Output of a DFT surrogate for known or invented materials

1. AgTbO2 (Cc), temperature: 300: ML-r²SCAN isotropic average of the lattice thermal conductivity tensor at 300 K without isotopic disorder (phonon Boltzmann equation, r2SCAN meta-GGA) 5.7 W m-1 K-1
2. RbAlF4 (Pmmn): ML-r²SCAN isotropic average of the lattice thermal conductivity tensor at 300 K without isotopic disorder (phonon Boltzmann equation, r2SCAN meta-GGA) 2.84 W m-1 K-1
3. C7H17Br2MnNO4 (P21), 300 K: ML-r2SCAN+rVV10 κ_L (isotopically pure) 1.05 W m-1 K-1
4. ordered Be2CdCu2SiSe5.5S0.5 (P21/c), 300 K: ML-r²SCAN κ_L (isotopically pure) 2.54 W m-1 K-1
5. Cd5SeS4 (R3m), at 300 K: ML-r2SCAN+rVV10 κ_L (isotopically pure) 7.0 W m-1 K-1
6. BiCdO3 (R3), 300 K: ML-r²SCAN κ_L (isotopically pure) 2.59 W m-1 K-1
7. Cs2NaGe3As (P213), temperature: 300: ML-r2SCAN+rVV10 isotropic average of the lattice thermal conductivity tensor at 300 K without isotopic disorder (phonon Boltzmann equation, r2SCAN meta-GGA) 0.36 W m-1 K-1
8. NaF (Fm-3m), 300 K: ML-r²SCAN κ_L (isotopically pure) 12.5 W m-1 K-1
9. Na4MgCl6 (Cmcm), 300 K: ML-r2SCAN+rVV10 κ_L (isotopically pure) 1.07 W m-1 K-1
10. K2LaAl4Zn5P9 (F222), temperature: 300: ML-r²SCAN isotropic average of the lattice thermal conductivity tensor at 300 K without isotopic disorder (phonon Boltzmann equation, r2SCAN meta-GGA) 2.24 W m-1 K-1
11. NaLuFeH6 (F-43m), temperature: 300: ML-r²SCAN isotropic average of the lattice thermal conductivity tensor at 300 K without isotopic disorder (phonon Boltzmann equation, r2SCAN meta-GGA) 9.0 W m-1 K-1
12. LiAg2TaS4 (I-42m): ML-r²SCAN isotropic average of the lattice thermal conductivity tensor at 300 K without isotopic disorder (phonon Boltzmann equation, r2SCAN meta-GGA) 0.83 W m-1 K-1
13. Tl4CaPu3O12 (Im-3m), temperature: 300: ML-r²SCAN isotropic average of the lattice thermal conductivity tensor at 300 K without isotopic disorder (phonon Boltzmann equation, r2SCAN meta-GGA) 1.51 W m-1 K-1
14. Ge6W8Mo3As6I5Se2S15 (P3): ML-r2SCAN+rVV10 isotropic average of the lattice thermal conductivity tensor at 300 K without isotopic disorder (phonon Boltzmann equation, r2SCAN meta-GGA) 23.0 W m-1 K-1
15. KMg2P3O10 (P21/m), 300 K: ML-r2SCAN+U κ_L (isotopically pure) 2.71 W m-1 K-1
16. Ba2Sr3O4F2 (I4/mmm), 300 K: ML-r²SCAN κ_L (isotopically pure) 2.44 W m-1 K-1
17. Cu2CdSiS4 (R3m): ML-r²SCAN isotropic average of the lattice thermal conductivity tensor at 300 K without isotopic disorder (phonon Boltzmann equation, r2SCAN meta-GGA) 3.3 W m-1 K-1
18. CaGdBiNiO6 (P1), 300 K: ML-r2SCAN+U κ_L (isotopically pure) 3.6 W m-1 K-1
19. CdP2 (Cmce), at 300 K: ML-r²SCAN κ_L (isotopically pure) 2.89 W m-1 K-1
20. BaCa3TiN4 (Cm), 300 K: ML-r²SCAN κ_L (isotopically pure) 3.8 W m-1 K-1
21. Y2Ge3N4 (P-421m), temperature: 300: ML-r²SCAN isotropic average of the lattice thermal conductivity tensor at 300 K without isotopic disorder (phonon Boltzmann equation, r2SCAN meta-GGA) 3.19 W m-1 K-1
22. Cs3ScAsP (Cc): ML-r²SCAN isotropic average of the lattice thermal conductivity tensor at 300 K without isotopic disorder (phonon Boltzmann equation, r2SCAN meta-GGA) 0.45 W m-1 K-1
23. DyPaO4 (P4/mmm), temperature: 300: ML-r²SCAN isotropic average of the lattice thermal conductivity tensor at 300 K without isotopic disorder (phonon Boltzmann equation, r2SCAN meta-GGA) 11.3 W m-1 K-1
24. ErSiO (R-3m): ML-r²SCAN isotropic average of the lattice thermal conductivity tensor at 300 K without isotopic disorder (phonon Boltzmann equation, r2SCAN meta-GGA) 14.3 W m-1 K-1
25. La2SeS2 (Pnma), temperature: 300: ML-r²SCAN isotropic average of the lattice thermal conductivity tensor at 300 K without isotopic disorder (phonon Boltzmann equation, r2SCAN meta-GGA) 2.25 W m-1 K-1
26. ordered K4FeTe1.5Se1.5 (I-42m): ML-r²SCAN isotropic average of the lattice thermal conductivity tensor at 300 K without isotopic disorder (phonon Boltzmann equation, r2SCAN meta-GGA) 0.82 W m-1 K-1
27. Rb4PbO4 (P-1), 300 K: ML-r²SCAN κ_L (isotopically pure) 0.77 W m-1 K-1
28. Sr4In2NiGeO10 (I41/amd), 300 K: ML-r²SCAN κ_L (isotopically pure) 1.75 W m-1 K-1
29. Sc8O5(BO4)(BO3)3 (Cm): ML-r²SCAN isotropic average of the lattice thermal conductivity tensor at 300 K without isotopic disorder (phonon Boltzmann equation, r2SCAN meta-GGA) 3.4 W m-1 K-1
30. Ba2Mn2Sb2S (P63/mmc), 300 K: ML-r2SCAN+rVV10 κ_L (isotopically pure) 3.8 W m-1 K-1
31. Sr2Sc3AtH2Se4Br2 (P-1): ML-r2SCAN+rVV10 isotropic average of the lattice thermal conductivity tensor at 300 K without isotopic disorder (phonon Boltzmann equation, r2SCAN meta-GGA) 1.50 W m-1 K-1
32. HfMg2Be2PtO8 (P1), 300 K: ML-r²SCAN κ_L (isotopically pure) 12.4 W m-1 K-1